Surrogate-model predictions

Calculations on a pair made of substitutional P on the Si site and substitutional Y on the Si site in 4H-carborundum with ML-HSE06 yield a binding energy for (P$_{Si}$–Y$_{Si}$) (q = +1) formed from P$_{Si}$ (q = +1) + Y$_{Si}$ (q = 0) (positive = bound) of 0.29 eV.
With ML-estimated HSE06, we obtain for a pair made of substitutional Br on the O site and substitutional C on the Hf site in monoclinic hafnium(IV) oxide a binding energy for Fermi level at the host's own trapped hole's level (positive = bound) of 1.62 eV.